None of the values below was calculated or measured; each is a machine-learned estimate of what the named method would yield. Some random noise has been added.

This section concerns the Si_Hf substitutional defect next to the Zr monovacancy in HfZrO4 (Pc), whose neutral-pair binding energy in ML-predicted HSE06 is 0.6 eV.
Property: relaxed work of adhesion; system: Ni(111) deposited over Mg impurities at 5.6e14 cm⁻² on ZrN(110) (rock salt structure) (remark: not checked against measurements); ML-predicted r2SCAN value: 3.00 J/m².
When interstitial Nb captured by the O monovacancy in monoclinic HfO2 (remark: all defects neutral) is treated with ML-predicted HSE06, the pair binding energy is about 1.5 eV.
If ML-predicted r2SCAN is used for a single Al atom replacing Ge at the interface between amorphous SiO2 and Ge(001) (remark: an idealized interface; a learned potential made the glass), the resulting energy of segregation (dopant at the optimal interface site minus dopant in the semiconductor) is about -2.4 eV.
The table lists the ML-predicted r2SCAN best-site segregation energy (interface minus semiconductor interior) for one C atom in an interstitial position at the interface that Ge(001) forms with Er3Si5 (remark: an idealized interface) as -3.1 eV.
For Si substituting for O immediately neighbouring La at a site normally held by Cu in cuprite Cu2O, we find the ML-predicted HSE06 defect binding energy (pair and separate parts all uncharged, positive means bound) to be 0.80 eV.
The table lists the ML-predicted r2SCAN segregation energy (energy change on moving the dopant from inside the semiconductor to its most stable interface site) for substitutional P on the Si site in the interfacial region of amorphous Lu0.8Ti0.2O1.6/Si(001) (remark: an idealized interface; a learned potential made the glass) as -0.1 eV.
Applied to a layer of Sb(0001) on a substrate of Ta-ended Ta2N(0001) (ε-Fe2N structure) with 6.9e14 P atoms per square centimetre sandwiched between them (remark: this method has passed no lab check, and failed one on pairs that react), ML-predicted r2SCAN+rVV10 gives the relaxed work of separation as 0.79 J/m2.
Question: For an interstitial S atom adjacent to B at an interstitial site in germanium, what is the complex binding energy (sum of the two neutral formation energies minus that of the neutral pair) in ML-predicted HSE06? Answer: 1.25 eV.
ML-predicted r2SCAN relaxed separation energy per unit area for a film of Ca(001) on Hf-ended aluminium diboride-type HfB2(0001) with an amount of C equivalent to 0.67 ML at the interface (remark: not checked against measurements): 2.57 J/m2.
For one C atom in an interstitial position paired with Re at a site normally held by Ge at nearest-neighbour distance in Ge (Fd-3m), the pair stabilization energy (energy saved by combining two neutral defects into a neutral complex) at the ML-predicted HSE06 level of theory is 2.7 eV.
For the centre in HfO2 (P21/c) resulting from the capture of a single Na interstitial by a vacancy on the O sublattice, ML-predicted HSE06 gives the neutral-pair binding energy (positive when the pair is more stable than its separate neutral parts) as 1.4 eV.
The ML-predicted HSE06 pair binding energy for Cl on a host lattice site immediately neighbouring vanadium occupying one Ge site in Ge (remark: all defects neutral) is 1.6 eV.
At the ML-predicted r2SCAN level, the segregation energy (energy change on moving the dopant from inside the semiconductor to its most stable interface site) for the S interstitial where LaPd3 meets Si(001) (remark: an idealized interface) is -2.6 eV.
What does ML-predicted r2SCAN+rVV10 give for the relaxed work of separation of the Mo(110)-on-Y2Si2O7(110) (thortveitite structure) interface carrying a sheet density of 8.8e14 B atoms per cm² (remark: this method failed a lab check: a work of adhesion's change between two substrates)? 0.98 J/m².
The ML-predicted r2SCAN data give the interfacial segregation energy (energy at the preferred interface site, taking the semiconductor interior as zero) for Be at a site normally held by Si placed at the ScGe (CrB type)-on-Si(110) interface (remark: an idealized interface) as about -2.2 eV.
